Estimates, from a fitted model

Columns: ML-estimated volume modulus [GPa]; ML-estimated highest optical phonon frequency [cm⁻¹]; ML-estimated volume per atom [Å³]; ML-estimated temperature of fusion [kelvin]
MgNa1.79K0.21C2O6, 65, 1469, 10.85, 1000
Mn1.8Zn0.2N0.914, 139, 622, 10.96, 1500
Al0.31Fe0.69S2H, 41.2, 1474, 17.01, 950
Na2NiSeO5, 65, 873, 12.34, 1200
Al0.5Fe0.5O2H, 148, 1948, 8.32, 1200
Rh3B, 264, 529, 11.94, 1600
PH4As4O6Cl, 20.9, 2364, 14.56, 490
Ti3Al1.012Ga0.088C1.8, 159, 662, 13.00, 2300